Estimated by a model fitted to DFT

With ML-estimated hybrid DFT (HSE06), we obtain for a defect pair of boron replacing silicon and cadmium replacing silicon (BSi–CdSi) in β-Si$_{3}$N$_{4}$ an E$_{b}$ (positive = bound) for neutral pair from neutral constituents of 0.88 eV.
Calculations on Se on N's site next to Ti on Al's site in wurtzite AlN (space group P63mc) with ML-hybrid DFT (HSE06) yield an E$_{b}$ (positive = bound) for neutral pair from neutral constituents of 1.77 eV.
With estimated hybrid DFT (HSE06), we obtain for a defect pair of rhenium replacing hafnium and strontium replacing hafnium (ReHf–SrHf) in baddeleyite-type HfO$_{2}$ an E$_{b}$ (positive = bound) for (Re$_{Hf}$–Sr$_{Hf}$) (q = +3) formed from Re$_{Hf}$ (q = +3) + Sr$_{Hf}$ (q = 0) of 0.21 eV.
With ML-estimated hybrid DFT (HSE06), we obtain for a defect pair of silver replacing gallium and an oxygen-site vacancy (AgGa–VO) in beta-Ga$_{2}$O$_{3}$ (remark: shallow levels aren't counted) a transition level ε(2-/0) measured from the VBM of 3.55 eV.
With estimated hybrid DFT (HSE06), we obtain for Hf on Al's site next to Zr on Al's site in θ-Al2O3 (space group C2/m) an E$_{b}$ (positive = bound) for (Hf$_{Al}$–Zr$_{Al}$) (q = -1) formed from Hf$_{Al}$ (q = -1) + Zr$_{Al}$ (q = 0) of 1.43 eV.
With ML-predicted hybrid DFT (HSE06), we obtain for interstitial cadmium (Cd$_{i}$) diffusion in diamond-cubic C (q = +2) a migration barrier of 3.17 eV.
With estimated hybrid DFT (HSE06), we obtain for B on Sr's site next to Be on Sr's site in tetragonal SrTiO3 (space group I4/mcm) (remark: shallow levels aren't counted) a transition level ε(1+/2+) measured from the VBM of 0.48 eV.
Calculations on a defect pair of tungsten replacing indium and copper at an interstitial site (W$_{In}$–Cu$_{i}$) in bixbyite In$_{2}$O$_{3}$ (space group Ia-3, No. 206) with estimated hybrid DFT (HSE06) (remark: shallow levels aren't counted) yield a transition level ε(3+/4+) measured from the VBM of 2.09 eV.